compound & space group & case & method & remark & result \\
\hline
ScGaN2 & Pna21 & - & ML-DFT (r2SCAN) & without LO-TO splitting & ω$_{max}$(Γ) 696 cm^-1 \\
single-layer GaS/Hf(0001) interface & - & - & ML-r²SCAN+rVV10 & - & unrelaxed work of adhesion 5.5 J/m2 \\
monoclinic Ca$_3$In$_2$N$_4$ & C2/c & In-on-Ca antisite defect & ML-hybrid DFT (HSE06) & further charges may be stable & (0/1+) CTL above the VBM 1.9 eV \\
monolayer MoSSe (Se side down) on VS2 & - & - & ML-r²SCAN+rVV10 & - & unrelaxed work of adhesion 0.3 J/m2 \\
Mo(110) deposited on SiC(110) (zinc blende type) & - & - & ML-r²SCAN+rVV10 with HSE06 band edges & - & n-type SBH 0.5 eV \\
CaHfGeO5 & C2/c & Cl on O's site & ML-r²SCAN with HSE06 band edges & further charges may be stable & (0/1+) CTL above the VBM 4.7 eV \\
CsMg4As3 & P4/mmm & - & ML-r²SCAN+rVV10 & - & formation energy per atom -0.8 eV atom⁻¹ \\
tetragonal V$_3$Co$_2$O$_7$ & I4$_1$md & - & ML-r²SCAN+U & - & average electron effective mass 9 m_0 \\
orthorhombic Pd$_3$In$_2$(010) & Cmcm & - & ML-DFT (r2SCAN) & - & surface energy per unit area 1.1 J/m2 \\
Si$_{1-x}$Ge$_x$ (x = 0.40625)–GaAs heterointerface (substrate: InP(001)) & - & - & ML-HSE06+SOC & this method failed a lab check & E$_v$(Si$_{0.59375}$Ge$_{0.40625}$) - E$_v$(GaAs) 0.1 eV \\
cubic Sc$_2$V$_3$In$_5$Ni$_{10}$(111) & Fm$\bar{3}$m & - & ML-RPBE & - & DFT-RPBE adsorption energy E$_{ads}$ of N -1.2 eV \\
Zr3S4 & Immm & S migration by the vacancy mechanism, path: the easiest & ML-r²SCAN on a learned potential's paths & - & activation energy for migration 1.7 eV \\
cubic SrCl$_2$(111)/triclinic HfZrO$_4$(001) [baddeleyite (001)] interface & - & - & ML-r²SCAN+rVV10 with HSE06 band edges & - & E$_v$(SrCl$_2$) - E$_v$(HfZrO$_4$) -0.1 eV \\
hexagonal BN(0001)/cubic Si(110) interface & - & - & ML-r²SCAN+rVV10 with HSE06 band edges & - & E$_v$(BN) - E$_v$(Si) -1.7 eV \\
orthorhombic CaAlBS$_4$ & Ama2 & - & ML-r²SCAN and r²SCAN+rVV10 & - & electronic dielectric constant 4.7 \\
Ti$_2$AlC in contact with 4H-SiC(000$\bar{1}$) & - & - & ML-DFT (r2SCAN) & - & interfacial energy γ -1.1 J/m2 \\